Values estimated by a neural network for real and hypothetical materials (not calculations)

ML-r²SCAN run on CdS(0001) contacted by HfGa₃ finished: interface energy per unit area = 0.2 J/m2
ML-r²SCAN run on CdTe(110) contacted by FeGe finished: interface energy per unit area = 1.5 J/m2
ML-r²SCAN run on VCoSi on Si(111), with segregated Mg finished: interface energy per unit area = 1.2 J/m2
ML-r²SCAN run on NbS on InAlAs2(110) finished: interface energy per unit area = 0.2 J/m2
ML-r²SCAN run on AlP(001) contacted by HfC finished: interface energy per unit area = 1.1 J/m2
ML-r²SCAN run on AlGaSb₂(001) contacted by Ti₃Au finished: interface energy per unit area = 0.5 J/m2
ML-r²SCAN run on c-BN(001) contacted by ZrOs₂ finished: interface energy per unit area = 3.3 J/m2
ML-r²SCAN run on Ge(100) contacted by ScPd₂Ga finished: interface energy per unit area = 0.5 J/m2
ML-r²SCAN run on ErSi on InGaAs2(001) finished: interface energy per unit area = -0.4 J/m2
ML-r²SCAN run on InAs(100) contacted by RhPb₂ finished: interface energy per unit area = 0.5 J/m2
ML-r²SCAN run on CaGe2 on Cd2SeTe(001) finished: interface energy per unit area = -1.2 J/m2
ML-r²SCAN run on AlN(0001) contacted by Ta finished: interface energy per unit area = 2.0 J/m2